Estimated by a model fitted to DFT

Crystal & Method & Remark & Interfacial work of separation [J/m²] \\
\hline
Fm$\bar{3}$m Ir (100)/P$\bar{4}$m2 HgCdTe$_2$ (100) [zincblende (110)] stack & estimated r²SCAN+rVV10 & this method failed a lab check: work of separation & 2.36 \\
Pt$_3$Sn (111) on a Ni$_2$B (112) (CuAl2 type) substrate & estimated r²SCAN+rVV10 & this method has passed no lab check, and failed one on pairs that react & 3.46 \\
I4mm BaSrTi$_2$O$_6$ (110) [perovskite (100)]/I4$_1$/amd BaCu$_2$O$_2$ (001) stack & estimated r²SCAN+rVV10 & - & 2.57 \\
I4$_1$md NbAs (001)/Cmcm DyCl$_3$ (010) stack & estimated r²SCAN+rVV10 & this method failed a lab check: work of separation & 1.1 \\
P$\bar{3}$m1 SrMg$_2$Bi$_2$ (0001)/F$\bar{4}$3m CuI (110) stack & estimated r²SCAN+rVV10 & - & 0.49 \\
Pm$\bar{3}$m TbMg (100)/Pm$\bar{3}$n Nb$_3$Au (111) stack & estimated r²SCAN+rVV10 & - & 3.16 \\
P6$_3$/mmc V$_2$AlC (0001)/R$\bar{3}$c Al$_2$O$_3$ (01$\bar{1}$2) stack & estimated r²SCAN+rVV10 & this method failed a lab check: work of separation & 2.36 \\
P63/mmc Hf(10-11) on Fd-3m TiW(110) [bcc (110)] & estimated r²SCAN+rVV10 & - & 4.06 \\